Machine-learning estimates for known or invented materials (not calculations):

At the ML-r²SCAN+rVV10 level, Fd-3m HfW2(111)/I4/mcm CuAl2(110) (remark: this method failed a lab check) shows a separation work of 4.8 J m⁻².